ML estimates (not first-principles results).

Calculations on amorphous MgGeSe (atomic ratio Mg:Ge:Se = 14:17:69) with an ML model of a learned potential yield a mass per unit volume of 3.89 g/cm³.